Predictions of a model fitted to DFT for materials that may not exist (not calculations).

GaMg₂AgS₄ (I-42m), vanadium at the Mg position | ML-HSE06 (remark: further charges may be stable) | transition level above valence band (+1/0): 1.61 eV
HgCu₂SiTe₂S₂ (C2), P at the Si position (PSi) | ML-HSE06 (remark: further charges may be stable) | transition level above valence band (+1/0): 0.97 eV
ZnSrPF (P4/nmm), Fe at the Zn position (FeZn) | ML-r2SCAN with HSE06 band edges (remark: further charges may be stable) | transition level above valence band (+1/0): 0.56 eV
RhBiS (P2₁3), H in an interstitial position (Hᵢ) | ML-DD-RSH-CAM (remark: further charges may be stable) | transition level above valence band (+1/0): 0.80 eV
CdAs₂ (I4₁22), H in an interstitial position (Hᵢ) | ML-HSE06 (remark: further charges may be stable) | transition level above valence band (+1/0): 0.94 eV
Bi₅La₃O₁₂ (P-1), vanadium at the Bi position | ML-r2SCAN with HSE06 band edges (remark: further charges may be stable) | transition level above valence band (+1/0): 2.52 eV
ordered CdSn₀.₅Si₀.₅P₂ (I-4), Sb at the Sn position (SbSn) | ML-HSE06 (remark: further charges may be stable) | transition level above valence band (+1/0): 1.51 eV
SiS2 (I-42d), B on Si's site | ML-r2SCAN with HSE06 band edges (remark: further charges may be stable) | transition level above valence band (+1/0): 0.76 eV
CaB4S7 (Pmn21), O on S's site | ML-r2SCAN with HSE06 band edges (remark: further charges may be stable) | transition level above valence band (+1/0): 0.21 eV
TiSr₂O₄ (Pnma), Ti self-interstitial (Tiᵢ) | ML-DD-RSH-CAM (remark: further charges may be stable) | transition level above valence band (+1/0): 6.31 eV
ordered In₀.₅Al₀.₅N (I-42d), Si at the Al position (SiAl) | ML-r2SCAN with HSE06 band edges (remark: further charges may be stable) | transition level above valence band (+1/0): 2.54 eV
BeCdTe₂ (Cm), Te-on-Be antisite defect (TeBe) | ML-HSE06 (remark: further charges may be stable) | transition level above valence band (+1/0): 0.45 eV